Estimates from a network trained on simulations for possibly hypothetical materials (not calculations)

We ran ML-DFT-r2SCAN on Li3AlTiO5 (Pna21, #33) and found that its Fröhlich polaron constant α of conduction electrons is 6.8.
When Ca3Y6S2O14 (R-3, #148) is calculated with ML-DFT-r2SCAN, the Fröhlich polaron constant α of conduction electrons is 4.0.
We ran ML-DFT-r2SCAN on IrSbS (Pca21, #29) and found that its Fröhlich polaron constant α of conduction electrons is 0.279.
When Ba2Mo(PO4)2 (C2/m) is calculated with ML-DFT-r2SCAN, the Fröhlich polaron constant α of conduction electrons is 6.7.
We ran ML-DFT-r2SCAN on BaSrBeTeO6 (F-43m, #216) and found that its Fröhlich polaron constant α of conduction electrons is 2.05.
We ran ML-DFT-r2SCAN on NK4MgPO4 (Pna21, #33) and found that its Fröhlich polaron constant α of conduction electrons is 3.37.
We ran ML-DFT-r2SCAN on LiCaAlH6 (P-1) and found that its Fröhlich polaron constant α of conduction electrons is 1.46.
We ran ML-DFT-r2SCAN on Ca2InGaO5 (Cmc21, #36) and found that its Fröhlich polaron constant α of conduction electrons is 1.63.
When BeZn2P6 (Pna21, #33) is calculated with ML-DFT-r2SCAN, the Fröhlich polaron constant α of conduction electrons is 0.191.
When CuSr3LaO6 (R-3c, #167) is calculated with ML-DFT-r2SCAN, the Fröhlich polaron constant α of conduction electrons is 6.5.
We ran ML-DFT-r2SCAN on Ba9Zn4Bi2S12 (P-31m, #162) and found that its Fröhlich polaron constant α of conduction electrons is 1.67.
We ran ML-r²SCAN+rVV10 and r²SCAN on SnGeSe2 (P21, #4) and found that its Fröhlich polaron constant α of conduction electrons is 0.54.
We ran ML-DFT-r2SCAN on KGaP2S7 (C2, #5) and found that its Fröhlich polaron constant α of conduction electrons is 3.61.
When Ca2Si2AsP3 (I4/mmm, #139) is calculated with ML-DFT-r2SCAN, the Fröhlich polaron constant α of conduction electrons is 0.78.
We ran ML-DFT-r2SCAN on Li4AlGa2CoO8 (C2/c, #15) and found that its Fröhlich polaron constant α of conduction electrons is 4.6.
When Ga5P3O2S (Pmm2, #25) is calculated with ML-DFT-r2SCAN, the Fröhlich polaron constant α of conduction electrons is 0.56.
We ran ML-DFT-r2SCAN on BaHgSe2 (R-3m, #166) and found that its Fröhlich polaron constant α of conduction electrons is 1.70.
We ran ML-r²SCAN+rVV10 and r²SCAN on Mg2B2Se3S2 (P-3m1, #164) and found that its Fröhlich polaron constant α of conduction electrons is 0.90.
When Mg5CdS6 (C2/m, #12) is calculated with ML-DFT-r2SCAN, the Fröhlich polaron constant α of conduction electrons is 1.38.
When barium pyroborate (Ba2B2O5) (P-1, #2) is calculated with ML-DFT-r2SCAN, the Fröhlich polaron constant α of conduction electrons is 3.26.
When TiSe3O8 (Ia-3, #206) is calculated with ML-DFT-r2SCAN, the Fröhlich polaron constant α of conduction electrons is 3.66.
We ran ML-DFT-r2SCAN on Ba2NaFeAl2F14 (P63/mmc, #194) and found that its Fröhlich polaron constant α of conduction electrons is 21.0.
When Mg2Si2SbP2N (R3, #146) is calculated with ML-DFT-r2SCAN, the Fröhlich polaron constant α of conduction electrons is 0.351.
When SrSn2O5 (Pbam, #55) is calculated with ML-DFT-r2SCAN, the Fröhlich polaron constant α of conduction electrons is 1.50.